TaCuS₃F(001) (P-1), from the bulk band edges by ML-r²SCAN → ionization potential 6.40 eV